Predictions of a model fitted to DFT for real and hypothetical materials:

Task: estimate the ML-r2SCAN meta-GGA result for a neutral missing Ag atom (V(Ag)) in Y3Zn8Ag4Ir9 [No. 128] (silver-rich environment).
Answer: defect formation enthalpy ΔH_f 0.65 eV

Task: estimate the ML-r2SCAN, from the Fermi surface result for Zr7Sb9Ir3Pd9 [Ama2].
Answer: mean intraband plasma frequency 1.86 eV

Task: estimate the ML-r2SCAN meta-GGA result for LiFeRh2 [No. 225].
Answer: compression modulus 169 GPa

Task: estimate the ML-r2SCAN meta-GGA result for Rb3AsO4 [P63].
Answer: optical dielectric constant 2.50

Task: estimate the ML-r2SCAN meta-GGA result for the (010) facet of Ba2MgO3 [No. 71].
Answer: surface energy γ 0.48 J/m²

Task: estimate the ML-r2SCAN meta-GGA result for a neutral missing O atom (V(O)) in Cu2HfO3 [No. 5] (oxygen-rich environment).
Answer: defect formation enthalpy ΔH_f 4.53 eV

Q: What does an ML model of a dielectric-dependent hybrid + SOC give for the YScO3–Ba0.5Sr0.5Sn0.5Ti0.5O3 heterointerface, pseudomorphic on SrSn0.25Ti0.75O3(001) (remark: this method failed a lab check)?
A: The valence band offset of the first layer with respect to the second layer is 0.32 eV.

Task: estimate the ML-r2SCAN meta-GGA result for Nb2CuGa3 [No. 194].
Answer: ħω_p 2.50 eV